Estimated by a model fitted to DFT

NaCl-type TbAs (100) with a hexagonal Nb₂AlC (0001) overlayer
functional: estimated r2SCAN+rVV10
work of separation: 2.6 J m⁻²

cubic Mg₂Sn (111) with a rhombohedral RbLaS₂ (0001) overlayer
functional: estimated r2SCAN+rVV10
work of separation: 0.2 J m⁻²

cubic HfO₂ (111) with an α-Tl (10-11) overlayer
functional: estimated r2SCAN+rVV10
remark: this method failed a lab check: work of separation
work of separation: 0.5 J m⁻²

body-centered cubic Li (110) with a body-centered cubic W (100) overlayer
functional: estimated r2SCAN+rVV10
work of separation: 2.3 J m⁻²

CsCl-type ErMg (100) with a cubic V₃Sn (100) overlayer
functional: estimated r2SCAN+rVV10
work of separation: 2.8 J m⁻²

cubic Rb₂O (111) with a cubic ZrRu (111) overlayer
functional: estimated r2SCAN+rVV10
remark: this method failed a lab check: work of separation
work of separation: 1.8 J m⁻²

Fm-3m Al(100) on R-3m CuInO2(11-20)
functional: estimated r2SCAN+rVV10
remark: this method failed a lab check: work of separation
work of separation: 1.9 J m⁻²

I41/a CaWO4(001) on P21/m ZrS3(001)
functional: estimated r2SCAN+rVV10
work of separation: 0.2 J m⁻²

body-centered cubic Ag₃PO₄ (100) with a cubic CoO (100) overlayer
functional: estimated r2SCAN+rVV10
work of separation: 1.2 J m⁻²

cubic spinel ZnAl₂S₄ (110) with a cubic Ta₃Al₂C (110) overlayer
functional: estimated r2SCAN+rVV10
remark: this method failed a lab check: work of separation
work of separation: 2.2 J m⁻²

Cu₃Au (111) in contact with tungsten carbide-type MoC (10−10)
functional: estimated r2SCAN+rVV10
remark: this method has passed no lab check, and failed one on pairs that react
work of separation: 3.3 J m⁻²

orthorhombic BaAg₂ (011) with a hexagonal Ta₂GaC (0001) overlayer
functional: estimated r2SCAN+rVV10
work of separation: 2.1 J m⁻²

columbite-type CaNb₂O₆ (100) with a mullite-type Bi₂Al₄O₉ (010) overlayer
functional: estimated r2SCAN+rVV10
work of separation: 0.8 J m⁻²

P4/nmm ZrS(001) on I41/amd In2S3(001)
functional: estimated r2SCAN+rVV10
remark: this method failed a lab check: work of separation
work of separation: 0.5 J m⁻²

tetragonal Cu₂HgSiTe₄ (110) with a B2 YbIn (110) overlayer
functional: estimated r2SCAN+rVV10
remark: this method failed a lab check: work of separation
work of separation: 1.8 J m⁻²

Im-3m W(100) on P-3m1 Ag2F(10-10)
functional: estimated r2SCAN+rVV10
work of separation: 3.2 J m⁻²

orthorhombic NaAlF₄ (010) with a cubic Xe (110) overlayer
functional: estimated r2SCAN+rVV10
work of separation: 0.1 J m⁻²

CaF2-type NiSi₂ (111) with a tetragonal Hf₃Te₂ (001) overlayer
functional: estimated r2SCAN+rVV10
work of separation: 0.4 J m⁻²

face-centered cubic Rh (110) with an anti-ThCr2Si2-type Gd₂BiO₂ (103) overlayer
functional: estimated r2SCAN+rVV10
work of separation: 2.4 J m⁻²

tetragonal BaMoO₄ (112) with a tetragonal YB₄ (100) overlayer
functional: estimated r2SCAN+rVV10
remark: this method failed a lab check: work of separation
work of separation: 1.2 J m⁻²

orthorhombic YF₃ (101) with an InSe (0001) (P6₃/mmc) overlayer
functional: estimated r2SCAN+rVV10
work of separation: 0.3 J m⁻²

α-Tl (0001) with a cubic ScB₁₂ (110) overlayer
functional: estimated r2SCAN+rVV10
work of separation: 1.6 J m⁻²

cubic Xe (110) with an orthorhombic Ti₃B₄ (001) overlayer
functional: estimated r2SCAN+rVV10
remark: this method failed a lab check: work of separation
work of separation: 0.2 J m⁻²

cubic LaNi₂ (111) with an orthorhombic IrGe (001) overlayer
functional: estimated r2SCAN+rVV10
work of separation: 3.2 J m⁻²